The following values are all machine-learning estimates of the named functional's results, rather than calculations or measurements. Some random noise has been added.

Modelling a complex of substitutional Pd on the Si site and the P-on-O substitution at nearest-neighbour separation in ZrSiO4 (I41/amd) with surrogate HSE06, one finds that the pair binding strength (energy by which the neutral pair lies below its separate neutral constituents) is 6.5 eV.
What does surrogate HSE06 give for the defect binding energy (pair and separate parts all uncharged, positive means bound) of a single Sr atom replacing W and P substituting for S side by side in bulk 2H-WS2? 0.1 eV.
The predicted binding energy for one Co atom in place of a host B atom in the first coordination shell of an extra F atom between lattice sites in zinc-blende BAs (remark: all defects neutral), using surrogate HSE06, is 1.4 eV.
The defect-defect binding energy obtained with surrogate HSE06 for Sb substituting for Se in the first coordination shell of substitutional C on the W site in monolayer WSe2 (remark: all defects neutral) is 1.78 eV.
In the case of the nearest-neighbour configuration of Ni substituting for W and a single Se atom replacing S in WS2 (P63/mmc), the pairing energy (isolated neutral defects minus neutral pair, positive if bound) from surrogate HSE06 is 0.24 eV.
Property: pair binding energy (neutral charge states, negative if unbound); system: Ba at a site normally held by Sn directly beside the Sb-on-Sn substitution in rutile SnO2; surrogate HSE06 value: 3.05 eV.
Next is an extra Zr atom between lattice sites in the first coordination shell of the Cl interstitial in rutile GeO2, where surrogate HSE06 puts the binding energy (energy released when two neutral defects form a neutral pair) at about 3.9 eV.
For the pairwise binding energy of the 1NN complex of the Sc_Ca substitutional defect with a single Cl atom replacing F in fluorite CaF2 (remark: all defects neutral), surrogate HSE06 yields -0.2 eV.
The surrogate HSE06 result for the pair binding energy (neutral charge states, negative if unbound) of ZnS with interstitial H sitting right next to W on the Zn sublattice is 2.8 eV.
The value we adopt for the surrogate HSE06 binding energy (drop in energy from two distant neutral defects to one neutral pair) of the Na_Mo substitutional defect directly beside substitutional As on the Mo site in monolayer MoSe2 is 0.8 eV.
Surrogate HSE06 predicts the pair binding strength (energy by which the neutral pair lies below its separate neutral constituents) for bixbyite Y2O3 containing Ga occupying one Y site and the Bi-on-Y substitution as nearest neighbours to be 0.5 eV.
In surrogate HSE06, the pair binding strength (energy by which the neutral pair lies below its separate neutral constituents) associated with one Bi atom in place of a host Zn atom paired with the B interstitial at nearest-neighbour distance in ZnSe (F-43m) is 1.91 eV.
In the case of a complex of one N atom in place of a host O atom and Sn on the In sublattice at nearest-neighbour separation in InGaZnO4 (P2/m), the defect binding energy (pair and separate parts all uncharged, positive means bound) from surrogate HSE06 is 2.03 eV.
